Machine-learning estimates, not calculations

{"compound": "LaMg(110) (Pm-3m)/SiSe2(010) (Ibam) stack", "method": "ML-r²SCAN+rVV10", "remark": "this method failed a lab check: work of separation", "W_sep [J m-2]": 0.76}